Surrogate-model predictions

Compound & Symmetry & System & Method & Remark & Result \\
\hline
3C-CSi & - & C-on-Si antisite defect paired with C-site vanadium & surrogate hybrid DFT (HSE06) & shallow levels aren't counted & double donor level (2+/+) above Ev 0.55 eV \\
C & Fd-3m & In substitutional paired with an interstitial Cr atom & ML-hybrid DFT (HSE06) & shallow levels aren't counted & acceptor level (0/−) above Ev 4.78 eV \\
AsGa & - & As-site O paired with Ga-site Ti & estimated hybrid DFT (HSE06) & shallow levels aren't counted & acceptor level (0/−) above Ev 1.1 eV \\
alpha-Al2O3 & R-3c & Cl on O's site next to Sn on Al's site & ML-estimated hybrid DFT (HSE06) & shallow levels aren't counted & transition level (0/2−) above Ev 7.75 eV \\